These calculated values have been blurred a little, so none is exact.

Approximate r2SCAN with HSE06 band edges p-type barrier height for the a-Al2O3/largely disordered CaNi interface, with 7 interfacial O atoms per nm² (remark: a learned potential made the glass; doubtful): about 5.35 eV.
For the a-Al2O3/crystalline HfAlN2 interface, with 7 interfacial O atoms per nm² (remark: a learned potential made the glass), the unrelaxed work of separation expected from approximate r2SCAN is about 4.76 J/m².
The entry for V(Sc)-mediated Fe(Sc) diffusion in cubic scandia (Sc2O3) (Ia-3, cubic, bixbyite, q = -3, unpaired electrons: 5) records the approximate r2SCAN energy of the highest saddle point for an impurity jump as 2.37 eV.
According to approximate r2SCAN (VASP, relaxed), the electron Schottky barrier shift Δφ_Bn for a-Ti0.50Si0.50/Si interface model 9 with B_Si in plane 4 (site 4, 4 Si in the first shell) equals about 0.37 eV.
With approximate r2SCAN, the migration energy (E_m) for three-dimensional transport for Al migration by the vacancy mechanism in Ag (Fm-3m, fcc, on Ag's site, paired with a vacancy of Ag) is 0.71 eV.
[approximate HSE06 + SOC] The VBM of Al0.3125Ga0.6875N relative to In0.1875Al0.6875Ga0.125N for a Ga0.6875Al0.3125N/In0.1875Al0.6875Ga0.125N heterostructure, (0001) orientation, at the in-plane lattice constant of ZnO (remark: this method failed a lab check: barrier for holes) is about 0.3 eV.
Density functional theory with approximate r2SCAN puts the pairing energy for S(O)[+1] + O(i)[+1] ⇌ (S(O)-O(i))[+2] (energy released on pairing) for a complex of S replacing O and interstitial O in quartz (silica) (P3_221, trigonal) (remark: S_O–O_i(+2) has rearranged away from the named sites; the host may rearrange around S_O–O_i(+2)) at 3.5 eV.
Property: interface segregation energy with respect to a bulk-like site in GaAs; system: In0.25Ga0.75As on (001) GaAs with O substitution for As at the interface (areal density 1.56 × 10¹⁴ cm⁻²); approximate r2SCAN value: about -0.3 eV.
With exchange and correlation described by approximate HSE06, the pairing energy for neutral pair from neutral constituents (energy released on pairing) for a complex of Sn replacing Ge and Sn replacing Ge in zinc-blende SiGe (ordered alloy) (remark: Sn_Ge–Sn_Ge(0) can rearrange into a lower defect; Sn_Ge(0) can rearrange into a lower defect) is about -0.2 eV.
Approximate r2SCAN predicts the lowest energy found relative to the nearest-neighbour configuration for defects 4.91 Å apart in charge state +2 for a complex of Si replacing In and Te replacing As in CuAu-I ordered InGaAs2 (P-4m2, tetragonal, ordered alloy) to be about -0.24 eV.
At the approximate r2SCAN level, the lowest energy found relative to the nearest-neighbour configuration for defects 3.57 Å apart in charge state 0 for a complex of F replacing O and N replacing O in rhombohedral LAO is -0.01 eV.
With exchange and correlation described by approximate r2SCAN+rVV10 with HSE06 band edges, the CBM of AlNbO4 relative to Bi2Sn2O7 for C2/m AlNbO4(110) on Fd-3m Bi2Sn2O7(110) is 1.44 eV.
At the approximate r2SCAN+rVV10 with HSE06 band edges level, the CBM of Bi2Se3 relative to MoSe2 for a vertical Bi2Se3/MoSe2 heterostructure of monolayers is about -1.31 eV.
The entry for tin replacing silicon at site 3 (surrounded by 2 Zr and 4 Si) in atomic plane 2 of sample 2 of an amorphous Zr0.50Si0.50 contact on silicon records the approximate r2SCAN (VASP, relaxed, spin orbit: False) electron Schottky barrier shift Δφ_Bn as about -0.2 eV.
For the F-doped Rh Σ13(134) GB (interstitial site 2), the approximate r2SCAN (VASP, on a learned potential's structure, cutoff ev: 450, mesh ang: 32, semicore: True) average segregation energy per defect is -2.20 eV.
